Neural-network predictions for known or invented materials (not calculations).

- Ni2 Rh3 (P4/nmm), Rh and Ni on each other's sites, charge: 0: ML-DFT-r2SCAN energy to exchange two nearby atoms -0.04 eV
- Bi1 Fe1 O3 (R3c), Fe and Bi on each other's sites, charge: 0: ML-DFT-r2SCAN energy to exchange two nearby atoms 3.03 eV
- Ge1 Rh1 (Pm-3m), Rh and Ge on each other's sites, charge: 0: ML-DFT-r2SCAN energy to exchange two nearby atoms 1.44 eV
- GdNiO3 (P-1), Gd and Ni on each other's sites, charge: 0: ML-r2SCAN+U energy to exchange two nearby atoms 3.04 eV
- Sb2 Se2 Te1 (R-3m), Sb and Te on each other's sites, charge: 0: ML-r2SCAN+rVV10 energy to exchange two nearby atoms 1.24 eV
- Ba4 Co4 N9 Ni3 (P63/mmc), Ba and Co on each other's sites, charge: 0: ML-DFT-r2SCAN energy to exchange two nearby atoms 4.77 eV
- TiO(SeO3) (C2/c), Se and Ti on each other's sites, charge: 0: ML-DFT-r2SCAN energy to exchange two nearby atoms 2.22 eV
- Bi1 Cd6 O12 (R-3), Bi and Cd on each other's sites, charge: 0: ML-DFT-r2SCAN energy to exchange two nearby atoms 0.77 eV
- B5 In3 Ni2 Sc4 Ti6 (R3m), In and Ti on each other's sites, charge: 0: ML-DFT-r2SCAN energy to exchange two nearby atoms 1.88 eV
- Br2 O6 Sr1 (Pa-3), Br and O on each other's sites, charge: 0: ML-DFT-r2SCAN energy to exchange two nearby atoms 3.72 eV
- Zr2Si2AsTe (P4mm), Te and As on each other's sites, charge: 0: ML-DFT-r2SCAN energy to exchange two nearby atoms 0.30 eV
- Fe6 Sn6 Tm1 (P6/mmm), Tm and Sn on each other's sites, charge: 0: ML-DFT-r2SCAN energy to exchange two nearby atoms 1.53 eV
- Lu1 Ni1 O3 (Pnma), Lu and Ni on each other's sites, charge: 0: ML-r2SCAN+U energy to exchange two nearby atoms 2.59 eV
- Eu2 Si1 (Pnma), Si and Eu on each other's sites, charge: 0: ML-DFT-r2SCAN energy to exchange two nearby atoms 3.42 eV
- Li4Au2InSn (P-4m2), Li and Au on each other's sites, charge: 0: ML-DFT-r2SCAN energy to exchange two nearby atoms 0.41 eV
- Fe1 Ga1 (P6/mmm), Fe and Ga on each other's sites, charge: 0: ML-DFT-r2SCAN energy to exchange two nearby atoms 1.83 eV
- MnAl9Ge3Ir2 (P21/m), Ge and Mn on each other's sites, charge: 0: ML-DFT-r2SCAN energy to exchange two nearby atoms 1.51 eV
- Ba1 Pd1 Sn3 (I4mm), Ba and Pd on each other's sites, charge: 0: ML-DFT-r2SCAN energy to exchange two nearby atoms 3.60 eV
- S5 Se1 Zr3 (Pnma), Se and S on each other's sites, charge: 0: ML-DFT-r2SCAN energy to exchange two nearby atoms 0.14 eV
- As1 Cd1 Ga1 Se1 (R3m), Ga and Cd on each other's sites, charge: 0: ML-r2SCAN+rVV10 energy to exchange two nearby atoms 0.26 eV
- C1 Ge2 Ta4 (Pbam), C and Ge on each other's sites, charge: 0: ML-DFT-r2SCAN energy to exchange two nearby atoms 4.28 eV
- Ca2 O3 V1 (P3m1), Ca and V on each other's sites, charge: 0: ML-r2SCAN+U energy to exchange two nearby atoms 0.54 eV
- Al1 Ba1 O5 Ta1 (P4/mmm), Al and Ta on each other's sites, charge: 0: ML-DFT-r2SCAN energy to exchange two nearby atoms 1.54 eV
- Al1 Au1 (P21/m), Al and Au on each other's sites, charge: 0: ML-DFT-r2SCAN energy to exchange two nearby atoms 1.37 eV
- Ca1 Y2 Zn1 (P4/mmm), Ca and Y on each other's sites, charge: 0: ML-DFT-r2SCAN energy to exchange two nearby atoms 0.19 eV
- Ir3 Pt2 Rh2 Zn16 (Cmmm), Ir and Pt on each other's sites, charge: 0: ML-DFT-r2SCAN energy to exchange two nearby atoms -0.19 eV
- Nb7 Zn6 (R-3m), Zn and Nb on each other's sites, charge: 0: ML-DFT-r2SCAN energy to exchange two nearby atoms 1.36 eV
- Fe1 O8 Tc2 Tl1 (P2), Tl and Fe on each other's sites, charge: 0: ML-r2SCAN+U energy to exchange two nearby atoms 1.38 eV
- Y2Cu(SO4)2(TeO3)2 (P-1), Te and Y on each other's sites, charge: 0: ML-DFT-r2SCAN energy to exchange two nearby atoms 2.33 eV
- Dy2 Tl1 (Pmmn), Tl and Dy on each other's sites, charge: 0: ML-DFT-r2SCAN energy to exchange two nearby atoms 1.93 eV
- Cu1 Ga1 Ta4 (I422), Ta and Ga on each other's sites, charge: 0: ML-DFT-r2SCAN energy to exchange two nearby atoms 1.89 eV
- Ca1 F21 Mg2 Nb3 (Pmc21), Nb and Ca on each other's sites, charge: 0: ML-DFT-r2SCAN energy to exchange two nearby atoms 3.63 eV